Machine-learning estimates, not calculations

estimated HSE06 predicts that the B_Hf-Ba_Hf pair in m-HfO2 has a Fermi-level-dependent binding energy at mid-gap of 0.98 eV.

ML-predicted HSE06 gives the Mn_i-O_i complex in silicon a fixed-charge binding energy (q = +2) of 0.62 eV.

surrogate HSE06 predicts that a complex of In substituting for Al and a Mg atom occupying an Al site in θ-Al2O3 has a complex binding energy, In_Al(0) + Mg_Al(0) → In_Al–Mg_Al(0) of 0.15 eV.

ML-estimated HSE06 predicts that Se on the C site beside F substituting for C in 4H-SiC in P63mc has a charge-neutral pair binding energy of 1.65 eV.